# ML estimates for possibly hypothetical materials

TaRh$_{3}$/GaN (000-1) Schottky contact | ML-r2SCAN with HSE06 band edges (remark: this method failed a lab check) | electron barrier 1.17 eV
CaGe$_{2}$/InGaAs$_{2}$ (001) Schottky contact | ML-r2SCAN with HSE06 band edges (remark: this method failed a lab check) | electron barrier -0.40 eV
Ni$_{2}$In/CdS (0001) Schottky contact | ML-r2SCAN with HSE06 band edges (remark: this method failed a lab check) | electron barrier 0.17 eV
Zr$_{2}$Ga/GaN (000-1) Schottky contact | ML-r2SCAN with HSE06 band edges (remark: this method failed a lab check) | electron barrier 0.80 eV
ScCo/Si (110) Schottky contact | ML-r2SCAN with HSE06 band edges (remark: this method failed a lab check) | electron barrier 0.28 eV
V2C on ZnSe(001) | ML-r2SCAN with HSE06 band edges (remark: this method failed a lab check) | electron barrier 1.03 eV
TaC/6H-SiC (000-1) Schottky contact | ML-r2SCAN with HSE06 band edges (remark: this method failed a lab check) | electron barrier 0.08 eV
YGa/GaP (100) Schottky contact | ML-r2SCAN with HSE06 band edges (remark: this method failed a lab check) | electron barrier 0.91 eV